Rough figures, taken from calculations and perturbed at random

Task: estimate the approximate DFT (r2SCAN) result for diffusion of interstitial Ta in silicon carbide (SiC) (F-43m, No. 216) (3C, +4 charge state, unpaired electrons: 1).
Answer: migration barrier (in all three dimensions) 2.23 eV